Estimates for ideal, clean interfaces

## P63/mmc Mg(10-10) on Fm-3m LaN(100)
surrogate r2SCAN+rVV10 results
remark: this method failed a lab check: work of separation
work of separation W_sep: 0.86 J/m^2

## NiAl(110) deposited on O-terminated PdCoO2(0001)
surrogate r2SCAN+rVV10 results
remark: this method has passed no lab check, and failed one on pairs that react
work of separation W_sep: 3.74 J/m^2

## CuMnAs(001)/Ru(0001) interface
surrogate r2SCAN+rVV10 results
work of separation W_sep: 4.13 J/m^2

## TmAu(111)/InP(111)A interface
surrogate r2SCAN+rVV10 results
remark: this method failed a lab check: work of separation
work of separation W_sep: 2.4 J/m^2

## NbP(103)/Co2B(101) interface
surrogate r2SCAN+rVV10 results
work of separation W_sep: 3.29 J/m^2

## Al3Sc(111) deposited on VN(110)
surrogate r2SCAN+rVV10 results
remark: this method has passed no lab check, and failed one on pairs that react
work of separation W_sep: 2.89 J/m^2

## Y3Ge4(001)/TiAlN2(001) [rock salt (100)] interface
surrogate r2SCAN+rVV10 results
work of separation W_sep: 1.47 J/m^2

## AuSn(0001)/ZrTe(10-11) interface
surrogate r2SCAN+rVV10 results
work of separation W_sep: 2.08 J/m^2